Estimated by a model fitted to DFT

When the N_i defect in the first coordination shell of one Hf atom in an interstitial position in monoclinic HfO2 is calculated with estimated HSE06 (remark: shallow levels aren't counted), the position of the -2/-3 level above the VBM is 5.45 eV.
We ran ML-estimated HSE06 on an interstitial Co atom with the Sb-on-Si substitution as its nearest neighbour in diamond cubic Si (Fd-3m) (remark: shallow levels aren't counted) and found that its ε(+1/0) referenced to the valence band edge is 0.98 eV.